Read every value below as a machine-learned estimate of what the stated method would give, not as a calculation or measurement. Some random noise has been added.

According to surrogate r²SCAN, the segregation energy (minimum dopant energy over interface sites minus its energy within the semiconductor) for an interstitial C atom in the interfacial region of Y/Ge(100) (remark: an idealized interface) equals -2.94 eV.
When Cr at an interstitial site located at the Si(111)/ScNi₂Ga boundary (remark: an idealized interface) is treated with surrogate r²SCAN, the best-site segregation energy (interface minus semiconductor interior) is -2.46 eV.
Using surrogate r²SCAN, we find that the segregation energy (dopant energy at the best interface site minus that inside the semiconductor) for an interstitial Pd atom located at the Si(110)/LaIr₂ (relaxed from COD 2310884) boundary (remark: an idealized interface) is -2.39 eV.
Q: What is the surrogate r²SCAN interfacial dopant segregation energy for interstitial Ru at the buried interface of Ni₂B (relaxed from COD 1511265)-covered Si(100) (remark: an idealized interface)? A: -2.2 eV.
With surrogate r²SCAN, the segregation energy (dopant energy at the best interface site minus that inside the semiconductor) for a single In atom replacing Si at the buried interface of AuZn-covered Si(110) (remark: an idealized interface) is -1.1 eV.
The surrogate r²SCAN number for the interfacial segregation energy (energy at the preferred interface site, taking the semiconductor interior as zero) of Ga substituting for Si at the interface that Si(111) forms with TiOs (remark: an idealized interface) is -1.2 eV.
Density functional theory with surrogate r²SCAN puts the interfacial segregation energy for the Zn-on-Si substitution in the interfacial region of Cu/SiGe(110) (remark: an idealized interface) at about -1.1 eV.
Within surrogate r²SCAN, the solute segregation energy (energy with the dopant at its preferred interface site less that with it in the semiconductor) for Ni₃Ge (Cu3Au type) on Ge(110) with Si substituting for Ge at the interface (remark: an idealized interface) comes to -0.56 eV.
Surrogate r²SCAN puts the interface segregation energy (referenced to the dopant inside the semiconductor, negative if the best interface site attracts it) for Se on a host lattice site at the buried interface of Y₅Ge₃-covered Si(111) (remark: an idealized interface) at -3.2 eV.
Surrogate r²SCAN | the Mo interstitial at the interface between NiSi₂ and Ge(111) (remark: an idealized interface) | segregation energy (best interface site versus semiconductor bulk, negative values favour pile-up) | about -3.7 eV
